Estimated by a model fitted to DFT

{"formula": "P63/mmc PtSb(10-10) on Ibam Ba2ZnBi2(110)", "xc": "ML-estimated r2SCAN+rVV10", "remark": "this method failed a lab check: work of separation", "work of separation [J/m²]": 0.85}
{"formula": "SrMg (110) deposited on Sr2SnS4 (010)", "xc": "ML-estimated r2SCAN+rVV10", "remark": "this method failed a lab check: work of separation", "work of separation [J/m²]": 1.7}
{"formula": "Cr3Si (110) deposited on Ta (100)", "xc": "ML-estimated r2SCAN+rVV10", "work of separation [J/m²]": 5.24}
{"formula": "LaCu2 (0001) deposited on Mg (0001)", "xc": "ML-estimated r2SCAN+rVV10", "work of separation [J/m²]": 2.01}
{"formula": "HfSi (001) deposited on Nb5B6 (010)", "xc": "ML-estimated r2SCAN+rVV10", "work of separation [J/m²]": 3.9}
{"formula": "FeNi (100) deposited on NaH (100)", "xc": "ML-estimated r2SCAN+rVV10", "remark": "this method failed a lab check: work of separation", "work of separation [J/m²]": 1.22}
{"formula": "NiSb (0001) deposited on Ag3AsS3 (11-20)", "xc": "ML-estimated r2SCAN+rVV10", "remark": "this method failed a lab check: work of separation", "work of separation [J/m²]": 1.8}
{"formula": "Mo2GaC (10-10) deposited on rhombohedral GeTe (11-20)", "xc": "ML-estimated r2SCAN+rVV10", "remark": "this method failed a lab check: work of separation", "work of separation [J/m²]": 1.16}
{"formula": "Im-3m Nb(100) on Pnnm NiSb2(101)", "xc": "ML-estimated r2SCAN+rVV10", "work of separation [J/m²]": 2.89}
{"formula": "V3Sn (110) deposited on Si (111)", "xc": "ML-estimated r2SCAN+rVV10", "remark": "this method failed a lab check: work of separation", "work of separation [J/m²]": 5.16}
{"formula": "CuZn (110)/LaScO3 (010) stack", "xc": "ML-estimated r2SCAN+rVV10", "remark": "this method failed a lab check: a work of adhesion's change between two substrates", "work of separation [J/m²]": 1.37}
{"formula": "Ag (100) deposited on Zr3O (0001)", "xc": "ML-estimated r2SCAN+rVV10", "work of separation [J/m²]": 3.11}
{"formula": "Ni2Ge (101) deposited on hexagonal CdSe (0001)A", "xc": "ML-estimated r2SCAN+rVV10", "remark": "this method failed a lab check: work of separation", "work of separation [J/m²]": 1.11}
{"formula": "Rh (001)/C54-structured TiSi2 (010) stack", "xc": "ML-estimated r2SCAN+rVV10", "remark": "this method has passed no lab check, and failed one on pairs that react", "work of separation [J/m²]": 5.27}
{"formula": "R-3m PtCoO2(0001) on P63mc ZnO(10-10)", "xc": "ML-estimated r2SCAN+rVV10", "remark": "this method failed a lab check: work of separation", "work of separation [J/m²]": 2.78}
{"formula": "P21/c MoO2(100) on P-31m SrSb2O6(10-11)", "xc": "ML-estimated r2SCAN+rVV10", "remark": "this method failed a lab check: work of separation", "work of separation [J/m²]": 2.1}
{"formula": "Ti2AlC (0001) deposited on rhombohedral MoS2 (0001)", "xc": "ML-estimated r2SCAN+rVV10", "remark": "this method failed a lab check: work of separation", "work of separation [J/m²]": 3.15}
{"formula": "Mg (10-10) deposited on cubic TaN (100)", "xc": "ML-estimated r2SCAN+rVV10", "work of separation [J/m²]": 1.52}
{"formula": "PdSb2 (111) deposited on TiSi2 (111) [Fddd]", "xc": "ML-estimated r2SCAN+rVV10", "work of separation [J/m²]": 2.19}
{"formula": "tetragonal MoO2 (100) deposited on TaSe3 (001)", "xc": "ML-estimated r2SCAN+rVV10", "work of separation [J/m²]": 0.29}
{"formula": "AlB2 (10-11) deposited on Nd (0001)", "xc": "ML-estimated r2SCAN+rVV10", "work of separation [J/m²]": 2.81}
{"formula": "YPt2 (110) deposited on Ta4AlC3 (0001)", "xc": "ML-estimated r2SCAN+rVV10", "work of separation [J/m²]": 4.18}
{"formula": "W2C (010) deposited on TiO2 (101) [I41/amd]", "xc": "ML-estimated r2SCAN+rVV10", "remark": "this method failed a lab check: work of separation", "work of separation [J/m²]": 2.39}
{"formula": "TiAl (110) deposited on Ir (110)", "xc": "ML-estimated r2SCAN+rVV10", "work of separation [J/m²]": 5.81}